Surrogate-model predictions

Compound & Theory & Remark & Work of separation [J/m²] \\
\hline
cubic NbC(100) on a GaSe(0001) (P$\bar{6}$m2) substrate & ML-r²SCAN+rVV10 & this method failed a lab check: work of separation & 0.59 \\
cubic ZrW$_{2}$(110) on a cubic Cs$_{2}$PbCl$_{6}$(110) substrate & ML-r²SCAN+rVV10 & this method failed a lab check: work of separation & 2.04 \\
cubic K$_{2}$S(111) on a rhombohedral CaCN$_{2}$(01$\bar{1}$2) substrate & ML-r²SCAN+rVV10 & - & 0.26 \\
cubic ZnS(100) on a SiO$_{2}$(001) (P4$_{3}$2$_{1}$2) substrate & ML-r²SCAN+rVV10 & - & 2.34 \\
ZrO2-terminated BaZrO$_{3}$(001) covered by CuPd(110) & ML-r²SCAN+rVV10 & this method failed a lab check: a work of adhesion's change between two substrates & 1.35 \\
tetragonal NbIr(100) on a cubic Ag(100) substrate & ML-r²SCAN+rVV10 & - & 3.15 \\
orthorhombic BaPd(010) on an orthorhombic NiSi(001) substrate & ML-r²SCAN+rVV10 & - & 1.87 \\
cubic CoGa(110) on a hexagonal PtSn(10$\bar{1}$1) substrate & ML-r²SCAN+rVV10 & - & 2.4 \\
tetragonal TiAl$_{3}$(112) on an orthorhombic Fe$_{3}$Al$_{2}$Si$_{4}$(010) substrate & ML-r²SCAN+rVV10 & - & 2.69 \\
orthorhombic V$_{2}$C(010) on a tetragonal TiSb$_{2}$(110) substrate & ML-r²SCAN+rVV10 & - & 2.96 \\
VSi$_{2}$(0001) covered by K(110) & ML-r²SCAN+rVV10 & this method has passed no lab check, and failed one on pairs that react & 0.81 \\
rhombohedral SrZrN$_{2}$(10$\bar{1}$4) on a tetragonal BaS$_{3}$(001) substrate & ML-r²SCAN+rVV10 & - & 0.87 \\
orthorhombic V$_{3}$B$_{4}$(110) on a hexagonal Ru(10$\bar{1}$0) substrate & ML-r²SCAN+rVV10 & - & 5.24 \\
orthorhombic Cu$_{3}$Ge(001) on a tetragonal In(110) substrate & ML-r²SCAN+rVV10 & - & 1.68 \\
trigonal Co$_{2}$AlSi$_{2}$(01$\bar{1}$1) on a hexagonal Pt$_{2}$Si$_{3}$(0001) substrate & ML-r²SCAN+rVV10 & - & 2.65 \\
Pnma PtSi(011) on Fm-3m NaH(100) & ML-r²SCAN+rVV10 & this method failed a lab check: work of separation & 1.09 \\